Surrogate-model predictions for known or invented materials (not simulated directly).

With ML-r2SCAN, we obtain for Rh and Si on each other's sites in Y5Si2Rh (I4/mcm) (charge: 0) an E_f (close antisite pair) of 0.85 eV.